Formula & Symmetry & Functional & Result \\
\hline
ZrSc₂Se & R3̄m & ML-r2SCAN+rVV10 & shear modulus 37.6 GPa \\
Pd₂Mn & I4/mmm & ML-DFT (PBEsol) & shear modulus 69 GPa \\
Ir₂CaAs₂ (0 0 1) & I4/mmm & ML-r2SCAN meta-GGA & surface energy 0.55 J/m2 \\
Ti₇B₁₀C₂ (1 0 0) & Immm & ML-r2SCAN meta-GGA & work function 4.37 eV \\